Estimated by a model fitted to DFT

Mg replacing an Al atom paired with a Na interstitial in alpha-Al2O3 was studied in surrogate HSE06 (remark: shallow levels aren't counted), where its ε(+1/0) − E_V equals 0.37 eV.

Within ML-estimated HSE06, the first-neighbour pair formed by interstitial H and one Re atom in place of a host Zr atom in monoclinic ZrO2 (remark: shallow levels aren't counted) is found to have a transition level for +4/+3 relative to the VBM of 2.08 eV.

Beryllium at the carbon position complexed with vanadium at the silicon position in 4H-SiC was studied in surrogate HSE06 (remark: shallow levels aren't counted), where its trap level Et − Ev (1+/0) equals 0.44 eV.

The Ta_Hf-Cu_i complex in m-HfO2 was studied in ML-estimated HSE06 (remark: shallow levels aren't counted), where its (+3/+2) level measured from the valence band maximum equals 2.09 eV.

A complex of a Mn_i interstitial and interstitial N in diamond cubic Si (Fd-3m) was studied in estimated HSE06 (remark: shallow levels aren't counted), where its transition level above valence band (+1/0) equals 0.6 eV.

Within ML-predicted HSE06, the Al_Zn substitutional defect directly beside the Mn-on-Zn substitution in wurtzite ZnO (P63mc) (remark: shallow levels aren't counted) is found to have an energy of the +2/+1 transition above the valence band top of 0.44 eV.

A complex of a vanadium interstitial defect and a potassium interstitial defect in Ge was studied in estimated HSE06 (remark: shallow levels aren't counted), where its (+/0) charge transition level above the VBM equals 0.67 eV.

Within ML-HSE06, Ga on Ti's site next to interstitial Ni in rutile TiO2 (remark: shallow levels aren't counted) is found to have a +2/+1 level, VBM-referenced of 0.29 eV.

Within ML-predicted HSE06, the nearest-neighbour pair of the F_i defect and one Li atom in an interstitial position in α-quartz SiO2 (remark: shallow levels aren't counted) is found to have a transition level above valence band (0/-2) of 7.61 eV.

Within surrogate HSE06, a complex of Mn replacing an Al atom and Re replacing an Al atom in zinc-blende AlAs (F-43m) (remark: shallow levels aren't counted) is found to have a 0/-1 charge-state transition energy above the VBM of 1.39 eV.

Within surrogate HSE06, the K-on-Mo substitution as a nearest neighbour of a single W atom replacing Mo in bulk 2H-MoS2 (remark: shallow levels aren't counted) is found to have a +1/0 level, VBM-referenced of 0.03 eV.

Substitutional Re on the Ti sublattice next to Zr at a Ti site in tetragonal SrTiO3 was studied in ML-estimated HSE06 (remark: shallow levels aren't counted), where its +1/0 level relative to the VBM equals 2.88 eV.